Properties predicted by machine learning for known or invented materials:

Calculations on LiMgAsS<sub>3</sub> in P2<sub>1</sub>/c, no. 14 with ML-r²SCAN + spin-orbit coupling yield a spin splitting ΔE<sub>VB</sub> of 0.00 meV.

Calculations on Cs6HF5 in C2/m with ML-r²SCAN + spin-orbit coupling yield a spin splitting ΔE<sub>VB</sub> of 0.00 meV.

With ML-r²SCAN + spin-orbit coupling, we obtain for NaTlAuBr<sub>3</sub> in P1, no. 1 a spin splitting ΔE<sub>VB</sub> of 13.70 meV.

Calculations on SrLaGaTe<sub>3</sub> in Pnma, no. 62 with ML-r²SCAN + spin-orbit coupling yield a spin splitting ΔE<sub>VB</sub> of 0.00 meV.

With ML-r²SCAN + spin-orbit coupling, we obtain for Na3AgTh2Se6 in C2/m a spin splitting ΔE<sub>VB</sub> of 0.00 meV.

Calculations on Si<sub>13</sub>Ge<sub>13</sub>As<sub>2</sub>H<sub>38</sub>O<sub>6</sub> in P-1, no. 2 with ML-r²SCAN + spin-orbit coupling yield a spin splitting ΔE<sub>VB</sub> of 0.00 meV.

With ML-r²SCAN + spin-orbit coupling, we obtain for RaMg<sub>3</sub>Si<sub>16</sub>C<sub>16</sub>O<sub>4</sub> in P2<sub>1</sub>, no. 4 a spin splitting ΔE<sub>VB</sub> of 0.05 meV.

Calculations on Mg2Li2CaTe4 in Fmm2 with ML-r²SCAN + spin-orbit coupling yield a spin splitting ΔE<sub>VB</sub> of 0.07 meV.

Calculations on Na<sub>2</sub>BaSr<sub>2</sub>Sn<sub>2</sub> in R-3m, no. 166 with ML-r²SCAN + spin-orbit coupling yield a spin splitting ΔE<sub>VB</sub> of 0.00 meV.

Calculations on Cs<sub>3</sub>Hg<sub>6</sub>Bi<sub>2</sub>Sb<sub>9</sub>Cl<sub>12</sub> in C2/c, no. 15 with ML-r²SCAN + spin-orbit coupling yield a spin splitting ΔE<sub>VB</sub> of 0.00 meV.

With ML-r²SCAN + spin-orbit coupling, we obtain for K<sub>3</sub>B<sub>7</sub>O<sub>12</sub> in P-1, no. 2 a spin splitting ΔE<sub>VB</sub> of 0.00 meV.

With ML-r²SCAN + spin-orbit coupling, we obtain for PoO(SeO<sub>3</sub>) in Ima2, no. 46 a spin splitting ΔE<sub>VB</sub> of 26.19 meV.

With ML-r²SCAN + spin-orbit coupling, we obtain for RaBa2(CO3)2F2 in Pnma a spin splitting ΔE<sub>VB</sub> of 0.00 meV.

With ML-r²SCAN + spin-orbit coupling, we obtain for SrAs in Cmc21 a spin splitting ΔE<sub>VB</sub> of 0.02 meV.

Calculations on RbHClF in Cm, no. 8 with ML-r²SCAN + spin-orbit coupling yield a spin splitting ΔE<sub>VB</sub> of 0.10 meV.

Calculations on C12H6N18OK2 in C2/c with ML-r²SCAN + spin-orbit coupling yield a spin splitting ΔE<sub>VB</sub> of 0.00 meV.

Calculations on C<sub>14</sub>H<sub>16</sub>As<sub>4</sub>S<sub>2</sub>Si in P-1, no. 2 with ML-r²SCAN + spin-orbit coupling yield a spin splitting ΔE<sub>VB</sub> of 0.00 meV.

With ML-r²SCAN + spin-orbit coupling, we obtain for Zn<sub>2</sub>YPN<sub>4</sub> in Pmn2<sub>1</sub>, no. 31 a spin splitting ΔE<sub>VB</sub> of 0.05 meV.

With ML-r²SCAN + spin-orbit coupling, we obtain for B<sub>6</sub>H<sub>14</sub>BrNO in P2<sub>1</sub>, no. 4 a spin splitting ΔE<sub>VB</sub> of 1.50 meV.

Calculations on C<sub>10</sub>H<sub>18</sub>Rh<sub>2</sub>O<sub>2</sub> in P-1, no. 2 with ML-r²SCAN + spin-orbit coupling yield a spin splitting ΔE<sub>VB</sub> of 0.00 meV.

Calculations on Ba<sub>2</sub>Y<sub>3</sub>In<sub>3</sub>O<sub>11</sub> in P1, no. 1 with ML-r²SCAN + spin-orbit coupling yield a spin splitting ΔE<sub>VB</sub> of 0.09 meV.

With ML-r²SCAN + spin-orbit coupling, we obtain for KCu<sub>2</sub>PS<sub>4</sub> in Pmn2<sub>1</sub>, no. 31 a spin splitting ΔE<sub>VB</sub> of 0.11 meV.

With ML-r²SCAN + spin-orbit coupling, we obtain for Tl<sub>2</sub>Al<sub>2</sub>Ac<sub>2</sub>O<sub>7</sub> in P-3m1, no. 164 a spin splitting ΔE<sub>VB</sub> of 0.00 meV.

With ML-r²SCAN + spin-orbit coupling, we obtain for CsYAs2O7 in P1 a spin splitting ΔE<sub>VB</sub> of 0.80 meV.